Estimates, from a fitted model

# ML-estimated forbidden gap [electron volts]; ML-estimated Young's modulus [GPa]; ML-estimated bulk modulus B [GPa]; ML-estimated highest optical phonon frequency [cm⁻¹]; ML-estimated atomic volume [Å³]
Cr1.98Fe0.02S3 (R-3), 0.88 120 76 377 16.74
Sr2Ru2O7, 0.23 160 145 703 12.70
Cd3Nb2O8, 3.83 110 122 799 13.23
Na2Hg2S3, 2.44 32 25.1 350 23.9
Al0.9Ga0.1Sb0.54As0.46, 1.55 90 65 374 25.8
Cs3NaMnCl6, 5.15 25 20.1 245 31.2
Ho0.4Y1.6O3 (Ia-3), 5.54 180 148 609 14.88
BiSb2GaS6, 1.56 44 33.8 374 24.1